Compound	Symmetry	System	Theory	Work function [eV]
LaNiGa2	Cmmm	(131) surface plane	ML-DFT (r2SCAN)	3.59
Zr2Bi	I4/mmm	(001) surface plane	ML-r2SCAN+D4	3.28
Mg5Zr3	P4/mmm	(101) surface plane	ML-DFT (r2SCAN)	3.71
IrCd	C2/m	(201) surface	ML-DFT (r2SCAN)	4.37